These notes report only estimates from a machine-learned model of what the named methods would give, not calculations or measurements. Some random noise has been added.

The short answer is that the estimated DFT-r2SCAN dopant segregation energy (best interface site relative to the semiconductor interior, negative if the interface is preferred) for zinc substituting for Si at the ErSi/Si(110) interface (remark: an idealized interface) is about -1.76 eV.
For reference, the estimated DFT-r2SCAN segregation energy per atom (most stable interface position minus a position inside the semiconductor) for boron on a host lattice site at the interface of HfZn$_2$ on Si(110) (remark: an idealized interface) is -0.76 eV.
Checked the estimated DFT-r2SCAN segregation energy (best interface site versus semiconductor bulk, negative values favour pile-up) for the BaGe/Si(001) heterointerface hosting chlorine at an interstitial site (remark: an idealized interface) and got -6.50 eV.
With estimated DFT-r2SCAN, the interface segregation energy for the palladium interstitial in the interfacial region of a-TiO$_2$/Ge(001) (remark: an idealized interface; a learned potential made the glass) is about -0.9 eV.
Estimated interface segregation energy for an extra sulfur atom between lattice sites placed at the YGa$_2$-on-Si(001) interface (remark: an idealized interface) (estimated DFT-r2SCAN): -4.3 eV.
The solute segregation energy (energy with the dopant at its preferred interface site less that with it in the semiconductor) obtained with estimated DFT-r2SCAN for an interface between Hf$_5$Ge$_3$ (Mn5Si3 type) and Si(110) containing the cobalt interstitial (remark: an idealized interface) is -2.87 eV.
Within estimated DFT-r2SCAN, the segregation energy per dopant atom for a substitutional indium atom at an interface site in the Ni$_2$Si/Ge(111) stack (remark: an idealized interface) comes to about -1.5 eV.
Estimated DFT-r2SCAN predicts the interface segregation energy (referenced to the dopant inside the semiconductor, negative if the best interface site attracts it) for an extra iron atom between lattice sites at an interface site in the Y/Si(110) stack (remark: an idealized interface) to be about -2.73 eV.
If you need the interfacial segregation energy for the Ru (hcp)/Si(110) heterointerface hosting one titanium atom in an interstitial position (remark: an idealized interface), estimated DFT-r2SCAN gives -2.1 eV.
Turning to sulfur at a site normally held by Si at the boundary between Si$_3$Ge(001) and a film of a-Sc$_2$O$_3$ (remark: an idealized interface; a learned potential made the glass), the estimated DFT-r2SCAN segregation energy amounts to about -1.8 eV.
This section concerns an extra niobium atom between lattice sites at the interface between Pb (fcc) and Si(111) (remark: an idealized interface), whose segregation energy (energy change on moving the dopant from inside the semiconductor to its most stable interface site) in estimated DFT-r2SCAN is -1.1 eV.
As for substitutional boron on the Si site at an interface site in the Zn/Si(001) stack (remark: an idealized interface), the bulk-to-interface transfer energy (dopant energy at the best interface site minus that in the semiconductor) with estimated DFT-r2SCAN comes out at -0.4 eV.
Checked the estimated DFT-r2SCAN segregation energy (best interface site versus semiconductor bulk, negative values favour pile-up) for the VGe$_2$/Ge(110) interface with the nitrogen-on-Ge substitution (remark: an idealized interface) and got -2.57 eV.
